| Formula | Symmetry | Functional | Result |
|---|---|---|---|
| Cu2ZnAl2 | Pmmn | ML-r2SCAN | ν 0.263 |
| K₃Se₄U | P2/c, no. 13 | ML-r²SCAN+rVV10 | energy offset of the next same-spin conduction band 0.00 eV |
| AsAuGeS | C2, no. 5 | ML-r2SCAN | elastic modulus 44.5 GPa |
| Al₁₆Ca₇La₂Mg₃ | R3m, no. 160 | ML-r2SCAN | reflectivity at the dip wavelength 57.5 % |
| CaIn₄LaZn₂ | Amm2, no. 38 | ML-r2SCAN | real part of the dielectric constant at a wavelength of 633 nm -6.3 |
| BaCs₂O₄Si | P2₁3, no. 198 | ML-r2SCAN | C44 15.0 GPa |
| CoFeTc₂ | F4̄3m, no. 216 | ML-r2SCAN | −ε′/ε″ (633 nm) 0.07 |
| Ga2ZnMnO6 | R3 | ML-r²SCAN+U and HSE06 | largest squared electromechanical coupling factor for thickness-shear vibration 3.7 % |